ML estimates for materials that may not exist (not first-principles results):

Calculations on Mo as a dilute alloying solute in tantalum [Im3̄m] with ML-r2SCAN yield a heat of solution from its element of -0.34 eV.

Calculations on Rh as a dilute alloying solute in carbon [R3̄m] with ML-r²SCAN+rVV10 yield a heat of solution from its element of 5.24 eV.

With ML-r2SCAN, we obtain for a dilute Ge solute in W [Im-3m] a heat of solution from its element of 1.20 eV.

With ML-r²SCAN+rVV10, we obtain for Sn as a dilute alloying solute in bismuth [R3̄m] a heat of solution from its element of 0.24 eV.

With ML-r2SCAN, we obtain for Al as a dilute alloying solute in tellurium [P6₃/mmc] a heat of solution from its element of -0.71 eV.

Calculations on Sc as a dilute alloying solute in manganese [P4₁32] with ML-r2SCAN yield a heat of solution from its element of 0.10 eV.

Calculations on a dilute Mo solute in Rh [Fm-3m] with ML-r2SCAN yield a heat of solution from its element of -1.04 eV.

Calculations on Pd as a dilute alloying solute in tin [I4₁/amd] with ML-r2SCAN yield a heat of solution from its element of -0.49 eV.

Calculations on Ir as a dilute alloying solute in lanthanum [I4/mmm] with ML-r2SCAN yield a heat of solution from its element of -0.91 eV.

Calculations on Mn as a dilute alloying solute in arsenic [R3̄m] with ML-r²SCAN+rVV10 yield a heat of solution from its element of 0.26 eV.

With ML-r2SCAN, we obtain for Y as a dilute alloying solute in face-centered cubic magnesium a heat of solution from its element of 0.11 eV.